Surrogate-model predictions

Calculations on a nearest-neighbor pair of a Fe_i interstitial and an extra, interstitial beryllium atom in o-HfO2 in Pca21 with ML-HSE06 (remark: shallow levels aren't counted) yield a ε(+5/+4) measured down from the conduction band edge of 4.67 eV.

With ML-predicted HSE06, we obtain for Mn on the Zr sublattice next to the La_Hf substitutional defect in Hf0.5Zr0.5O2 in hafnia's polar orthorhombic form, with Hf and Zr in alternate (001) planes (remark: shallow levels aren't counted) a CBM-referenced depth of ε(+1/0) of 4.69 eV.

With ML-predicted HSE06, we obtain for Te occupying one Si site directly beside the Cl-on-C substitution in 4H-SiC in P63mc a binding energy for Cl_C(+1) + Te_Si(0) → Cl_C–Te_Si(+1) of 1.74 eV.

With ML-HSE06, we obtain for Ag on Al's site next to P on O's site in alpha-Al2O3 in R-3c a binding energy (positive if they attract) (Fermi level at the valence band's top) of 3.5 eV.

Calculations on S on O's site next to interstitial F in α-quartz SiO2 with estimated HSE06 (remark: shallow levels aren't counted) yield a E(+3/+2) − E_VBM of 0.12 eV.

With surrogate HSE06, we obtain for the Be_i defect in the first coordination shell of the Si-on-Al substitution in wurtzite AlN a binding energy for all-neutral constituents of 0.64 eV.

Calculations on the nearest-neighbour pair of one H atom in an interstitial position and a single Na interstitial in diamond cubic Si in Fd-3m with ML-HSE06 yield a binding energy of the neutral pair of 1.5 eV.

With ML-HSE06, we obtain for Lu substituting for Ga next to an O atom at an interstitial site in β-Ga2O3 in C2/m a binding energy with the Fermi level at mid-gap of 0.42 eV.